Estimates, from a fitted model

# ML-estimated conductivity effective mass of electrons [m₀]; ML-estimated bulk modulus [GPa]; ML-estimated Debye temperature [K]; ML-estimated high-frequency dielectric constant; ML-estimated heat conductivity [W/(m K)]
iridium triiodide | 1.1 22.8 127 7.2 2.01
Si<sub>0.8</sub>Re<sub>0.2</sub>Cl<sub>5</sub> | 9 8.4 158 3.21 1.24
Zr<sub>2.4</sub>Hf<sub>0.6</sub>N<sub>4</sub> | 0.47 219 571 10.3 4.15
Cs<sub>2</sub>TeSe<sub>4</sub> | 0.56 14.2 132 6.3 0.455
AlInSb2 | 0.070 52 244 11.8 7.0
Ca<sub>3</sub>SiI<sub>2</sub> | 0.40 27.6 238 6.3 1.15
Na<sub>2</sub>CuTe<sub>2</sub>O<sub>8</sub> | 12 62 363 3.28 3.00
CuF | 0.68 62 233 3.43 2.26
AgZn<sub>2</sub>K<sub>4</sub>As<sub>3</sub> | 0.20 27.2 215 6.9 1.00
Cd<sub>0.1</sub>Zn<sub>0.9</sub>Se (F-43m) | 0.14 62 262 6.0 5.4
Bi<sub>3</sub>Eu<sub>2</sub>Te<sub>3</sub>I<sub>4</sub>Cl<sub>3</sub> | 0.43 21.8 126 7.3 0.486
In0.6Ga0.4N (P63mc) | 0.11 150 457 6.0 33.7
Zn<sub>2</sub>Eu<sub>3</sub>SrSb<sub>5</sub> | 0.33 42.4 197 14.3 0.92
BaH<sub>8</sub>Cl<sub>2</sub>O<sub>4</sub> | 0.50 22.5 278 2.52 1.22